Calculated results with some random noise added

When Ba on Hf's site next to Mg on Hf's site in monoclinic HfO2 [P21/c] is calculated with approximate HSE06, the association energy for (Ba_Hf-Mg_Hf)⁴⁻ formed from Ba_Hf²⁻ + Mg_Hf²⁻ (isolated defects minus complex) is -0.08 eV.